Machine-learning estimates for known or invented materials (not simulated directly).

1. tetragonal SrO2(001)/trigonal Mg3Nb6O11(0001) junction: ML-r2SCAN+rVV10 with HSE06 band edges hole barrier from SrO2 into Mg3Nb6O11 -1.8 eV
2. trigonal MgBr2(0001)/cubic Si(111) junction: ML-r2SCAN+rVV10 with HSE06 band edges hole barrier from MgBr2 into Si -2.9 eV
3. monoclinic Y2MoO6(010)/tetragonal Tb2O2Te(101) junction: ML-r2SCAN+rVV10 with HSE06 band edges (remark: 4f levels left out) hole barrier from Y2MoO6 into Tb2O2Te -2.7 eV
4. Pmn21 Cu2ZnSiS4(010) on P21/m In6S7(001): ML-r2SCAN+rVV10 with HSE06 band edges hole barrier from Cu2ZnSiS4 into In6S7 -0.4 eV
5. tetragonal CdGeAs2(110)/tetragonal PbTiO3(100) junction: ML-r2SCAN+rVV10 with HSE06 band edges hole barrier from CdGeAs2 into PbTiO3 1.6 eV
6. R-3c IrF3(10-14) on C2/m Al2O3(100): ML-r2SCAN+rVV10 with HSE06 band edges hole barrier from IrF3 into Al2O3 1.6 eV
7. SiC(110) [F-43m]/monoclinic AlNbO4(110) junction, fit 2: ML-r2SCAN+rVV10 with HSE06 band edges hole barrier from SiC into AlNbO4 2.5 eV
8. scheelite-type SrZnF4(001)/tetragonal CuGaS2(110) junction, fit 2: ML-r2SCAN+rVV10 with HSE06 band edges hole barrier from SrZnF4 into CuGaS2 -4.7 eV
9. palmierite-type Sr3V2O8(0001)/ilmenite-type CaSnO3(0001) junction: ML-r2SCAN+rVV10 with HSE06 band edges hole barrier from Sr3V2O8 into CaSnO3 0.2 eV
10. cubic RbCl(110)/tetragonal PtS(101) junction: ML-r2SCAN+rVV10 with HSE06 band edges hole barrier from RbCl into PtS -3.0 eV
11. F-43m GaAs(110) on I-42d CuAlS2(110): ML-r2SCAN+rVV10 with HSE06 band edges hole barrier from GaAs into CuAlS2 1.0 eV
12. I-42d AgGaS2(110) on P-3m1 TiS2(0001): ML-r2SCAN+rVV10 with HSE06 band edges hole barrier from AgGaS2 into TiS2 -0.4 eV
13. P63/mmc MoS2(0001) on F-43m AlSb(111)A, fit 2: ML-r2SCAN+rVV10 with HSE06 band edges hole barrier from MoS2 into AlSb -0.7 eV
14. tetragonal Zn3P2(101)/marcasite-type OsSb2(110) junction: ML-r2SCAN+rVV10 with HSE06 band edges hole barrier from Zn3P2 into OsSb2 0.4 eV
15. rhombohedral GeSb2Te4(0001)/hexagonal PbI2(0001) junction: ML-r2SCAN+rVV10 with HSE06 band edges hole barrier from GeSb2Te4 into PbI2 1.9 eV
16. cubic PbS(100)/rhombohedral SrCN2(11-20) junction: ML-r2SCAN+rVV10 with HSE06 band edges hole barrier from PbS into SrCN2 1.5 eV